Estimated by a model fitted to DFT

crystal & symmetry & system & functional & remark & result \\
\hline
alpha-quartz GeO2 & - & O vacancy adjacent to the vanadium interstitial & estimated HSE06 & shallow levels aren't counted & (+/2+) level relative to the valence band maximum 3.01 eV \\
monoclinic ZrO2 & - & Cl on O's site next to In on Zr's site & surrogate HSE06 & shallow levels aren't counted & thermodynamic charge transition level (-1/-2) from the valence band 4.99 eV \\
wurtzite AlN & P63mc & complex of an interstitial K atom and a single Ga atom replacing Al at nearest-neighbour separation & surrogate HSE06 & shallow levels aren't counted & +1/-1 thermodynamic level (from VBM) 5.2 eV \\
bromellite (BeO) & - & Si_Be-Si_Be complex & ML-predicted HSE06 & shallow levels aren't counted & ε(+2/0) above the valence band maximum 6.2 eV \\
bulk 2H-MoS2 & - & K occupying one Mo site and Se occupying one S site on neighbouring sites & ML-predicted HSE06 & shallow levels aren't counted & transition level for -1/-2 relative to the VBM 0.86 eV \\
HfZrO4 & Pc & Be on Hf's site next to Be on Hf's site, an ordered alloy & surrogate HSE06 & shallow levels aren't counted & E(-2/-4) − E_VBM 2.02 eV \\
ceria (CeO2) & Fm-3m & In on Ce's site next to interstitial Fe & ML-estimated HSE06 & shallow levels aren't counted & thermodynamic charge transition level (0/-1) from the valence band 3.18 eV \\
diamond cubic elemental silicon & Fd-3m & pair made of an interstitial hydrogen atom and an interstitial vanadium atom & estimated DFT-HSE06 & shallow levels aren't counted & transition level above valence band (+1/0) 0.65 eV \\
cubic InP & F-43m & Nb on In's site next to P on In's site & ML-HSE06 & shallow levels aren't counted & transition level above valence band (+1/0) 1.07 eV \\
monoclinic HfO2 & - & 1NN complex of one Ba atom in place of a host Hf atom with the Mn_i defect & ML-estimated HSE06 & shallow levels aren't counted & +2/+1 level, VBM-referenced 1.81 eV \\
cuprite Cu2O & - & nearest-neighbor pair of N substituting for O and Cl at an O site & ML-HSE06 & shallow levels aren't counted & energy of the +1/0 transition above the valence band top 0.26 eV \\
β-Si3N4 & P63/m & Al on Si's site next to Fe on Si's site & estimated HSE06 & shallow levels aren't counted & ε(0/-1) − E_V 0.95 eV \\
α-quartz SiO2 & - & interstitial O and the C-on-O substitution side by side & ML-HSE06 & shallow levels aren't counted & +1/0 charge-state transition energy above the VBM 2.73 eV \\
hexagonal La2O3 & - & Hf on La's site next to interstitial Cl & ML-estimated HSE06 & shallow levels aren't counted & +1/0 ionization level above the VBM 2.49 eV \\
bulk 2H-WSe2 & - & substitutional Ti on the W site and an extra Li atom between lattice sites on neighbouring sites & surrogate HSE06 & shallow levels aren't counted & transition level above valence band (0/-1) 0.26 eV \\
Ga1 P1 & - & complex formed by a substitutional In impurity at the Ga site and vanadium at an interstitial site & surrogate HSE06 & shallow levels aren't counted & (+1/0) donor level above the valence band 1.67 eV \\